Machine-learning estimates, not calculations

Q: What does estimated r²SCAN+rVV10 give for P6_3/mmc PtSb(10-10) on top of P6_3/mmc Li3P(0001) (remark: this method failed a lab check: work of separation)?
A: The interfacial work of separation is 0.84 J/m².

Q: What does estimated r²SCAN+rVV10 give for P6_3/mmc WS2(0001) on top of Fm-3m CsF(100)?
A: The interfacial work of separation is 0.27 J/m².

Task: estimate the estimated r²SCAN+rVV10 result for Fd-3m NdPt2(100) on top of Fm-3m Al(100).
Answer: interfacial work of separation 3.57 J/m²

Task: estimate the estimated r²SCAN+rVV10 result for P-6m2 LiPd(0001) on Cmmm Nb5B6(010).
Answer: interfacial work of separation 4.03 J/m²